To the reader: each result here is what a machine-learned model estimates the named functional would give, not a calculation or measurement. Some random noise has been added.

What does ML-estimated HSE06 give for the incremental interstitial binding energy of an extra hydrogen atom between lattice sites attached to a complex of one vacancy and three Te on adjoining lattice sites in α-Ge (remark: all defects neutral)? about 1.3 eV.
Applied to C on Si's site next to interstitial Mn in zinc-blende SiGe (F-43m, an ordered alloy), ML-estimated HSE06 gives the binding energy for neutral defects (energy cost of separating the pair) as 0.91 eV.
The ML-estimated HSE06 number for the binding energy (positive if they attract) (between neutral defects) of Mo on Ge's site next to interstitial Ti in diamond-cubic Ge (Fd-3m) is 2.40 eV.
For the neutral-interstitial binding energy of the defect in diamond cubic elemental silicon (Fd-3m, #227) made by adding one silver atom in an interstitial position to a single C3V defect, ML-estimated HSE06 yields 4.6 eV.
For reference, the ML-estimated HSE06 trap binding energy (last interstitial only, all species neutral, positive if trapped) for an interstitial zirconium atom held at a cluster of four In substituted next to a vacancy in α-germanium is 1.25 eV.
Result for the bismuth-iron pair (Bi_Ge–Fe_i) in zinc-blende SiGe (F-43m, ordered alloy), ML-estimated HSE06 level, binding energy Eb (positive means attraction) for neutral defects: 0.3 eV.
Note on Hf on Ge's site next to Se on Ge's site in diamond-cubic Ge (Fd-3m): binding energy for neutral defects (> 0 is attractive) with ML-estimated HSE06 is 1.6 eV.
Checked the ML-estimated HSE06 incremental binding energy (separate cluster and interstitial minus the combined complex, all neutral) for interstitial fluorine added to a complex of one vacancy and three In on adjoining lattice sites in Si and got 2.4 eV.
ML-estimated HSE06 predicts the association energy (neutral defects, positive if bound) for V<sub>Ge</sub>-Ca<sub>Si</sub> in zinc-blende SiGe (F-43m, cubic, compositionally ordered alloy) to be 3.34 eV.
